Estimates, from a fitted model

# ML-estimated energy gap [eV]; ML-estimated tensile modulus [GPa]; ML-estimated room-temperature thermal conductivity [W/(m K)]; ML-estimated highest phonon frequency [cm⁻¹]
MnFe2S3 = 1.3 73 3.88 371
BaIn2Ag6Te7 = 0.9 35.0 0.251 173
CsYSnS4 = 2.7 35.7 1.01 381
Ce2MgS4 = 2.4 82 1.54 345
SiPbSeO6 = 4.3 129 2.57 916
CdSiSb2 = 1.0 64 4.68 335
Cu0.892In5.503Se6.855S0.75 = 1.2 44.9 1.66 288
Ag3S4Sb = 1.5 31.9 0.487 359
NaSrCO3F = 6.4 63 1.99 1491
Al0.55Co1.45O3 = 2.1 259 9.5 748
BiOBr0.34I0.66 = 1.8 53 0.89 474
K5GeAs3 = 1.1 23.8 1.00 282
VPr3PtO9 = 1.8 139 1.66 780
SrGa2As2O6.25S0.75 = 3.7 60 1.52 879
Ga2Bi3Sb2Cl21 = 3.3 17.8 0.465 386
Cs4SnBr6 = 3.6 14.4 0.293 135
Na0.15K0.85Yb3F10 (space group P63mc) = 5.2 90 1.85 553
Ba0.2Eu1.8MnGe2S6O = 2.4 56 1.20 580
P0.4Bi3.6S3 (space group R-3m, #166) = 0.62 44.8 0.64 335
LaV2BiO8 = 2.6 94 1.69 889
Ca2Bi1.99Lu0.01O5 = 3.3 73 1.86 645
Ba3Sm2P4S16 = 3.3 43.8 0.92 581
CuC0.99S0.99N0.97I0.03 = 3.8 41.4 2.46 2166
Cu0.5GePb1.15Mn0.6S4 = 1.7 51 0.80 425